# Neural-network predictions

ML-DFT-r2SCAN predicts that the Tc impurity in Pt at T = 600 K has a free energy change per solute atom on segregation from the bulk to grain boundaries of 0.01 eV.
ML-r²SCAN+rVV10 gives orthorhombic MgB7(010) covered by cubic NbN(100) (remark: this method failed a lab check) a work of separation (WoS) of 1.88 J m⁻².